A fitted model's guesses for materials that may not exist (not calculations)

Crystal; Symmetry; Case; Functional; Remark; Result
Mg2AlNbN4; I-42m; (102) surface; ML-r²SCAN+rVV10; -; valence band maximum below the vacuum level 4.46 eV
tetragonal TiMnSiO6; P42nm; -; ML-DFT-HSE06; -; predicted E_gap 2.42 eV
GaN/Al0.8Sc0.2Se1.29N0.14 interface; -; -; ML-r²SCAN with hybrid band edges; "a learned potential made the glass; this method failed a lab check"; CBO (barrier for electrons) 1.56 eV
monoclinic CsAsS3; P21/c; F-on-S substitution, growth conditions most conducive to defect formation; ML-r²SCAN+rVV10 with HSE06 band edges; further charges may be stable; defect formation energy at mid-gap 1.04 eV